These calculated values have been blurred a little, so none is exact

formula  symmetry  system  theory  remark  result
monoclinic zirconium dioxide  P2_1/c, #14  niobium dopant on a zirconium site adjacent to a zirconium vacancy  approximate DFT-HSE06  the host may rearrange around Nb_Zr–v_Zr(0); the host may rearrange around v_Zr(-1); v_Zr can rearrange into a lower defect  E_bind for Nb_Zr^{+} + V_Zr^{-} -> (Nb_Zr-V_Zr)^{0} (isolated defects minus complex) 0.49 eV
monoclinic InGaZnO4 (IGZO)  P2/m, #10  oxygen self-interstitial adjacent to the oxygen self-interstitial, long-range-ordered alloy  approximate DFT-HSE06  -  E_bind for E_F at midgap (isolated defects minus complex) -0.32 eV
2H-tungsten diselenide  -  tungsten vacancy adjacent to a tungsten vacancy  approximate DFT-HSE06  the host may rearrange around v_W–v_W(-1)  E_bind for V_W^{-} + V_W^{0} -> (V_W-V_W)^{-} (isolated defects minus complex) 2.33 eV
monoclinic hafnia  -  carbon dopant on an oxygen site adjacent to an interstitial fluorine atom  approximate DFT-HSE06  the host may rearrange around C_O–F_i(-1); C_O–F_i can rearrange into a lower defect; F_i can rearrange into a lower defect  E_bind for C_O^{0} + F_i^{-} -> (C_O-F_i)^{-} (isolated defects minus complex) 1.56 eV
diamond (carbon)  -  substitutional magnesium adjacent to substitutional oxygen  approximate DFT-HSE06  -  E_bind for Mg_C^{0} + O_C^{+} -> (Mg_C-O_C)^{+} (isolated defects minus complex) 4.88 eV
HfZrO4  Pc  C on O's site next to La on Zr's site, an ordered alloy  approximate DFT-HSE06  the host may rearrange around C_O–La_Zr(+3); the host may rearrange around C_O(+4)  E_bind for C_O^{4+} + La_Zr^{-} -> (C_O-La_Zr)^{3+} (isolated defects minus complex) 1.45 eV
wurtzite AlN  P63mc  Ga on Al's site next to interstitial H  approximate DFT-HSE06  -  E_bind for E_F at midgap (isolated defects minus complex) -0.21 eV
cubic yttria  Ia-3, #206  aluminum dopant on an yttrium site adjacent to a zirconium dopant on an yttrium site  approximate DFT-HSE06  -  E_bind for Al_Y^{+} + Zr_Y^{+} -> (Al_Y-Zr_Y)^{2+} (isolated defects minus complex) -0.27 eV